Machine-learning estimates, not calculations

With ML-estimated hybrid DFT (HSE06), we obtain for a phosphorus substitutional on oxygen neighboring a gallium substitutional on aluminum in α-Al2O3 (remark: shallow levels aren't counted) a (+3/+2) thermodynamic transition level above the valence band edge of 1.97 eV. With surrogate hybrid DFT (HSE06), we obtain for a missing oxygen atom neighboring an iron substitutional on silicon in low quartz (SiO2) (remark: shallow levels aren't counted) a (0/-1) thermodynamic transition level above the valence band edge of 3.91 eV.